Formula & Space group & Theory & Surface energy per unit area [J m-2] \\
\hline
LiMgGeSi2N5(10-1) surface & P21 & ML-r²SCAN & 1.83 \\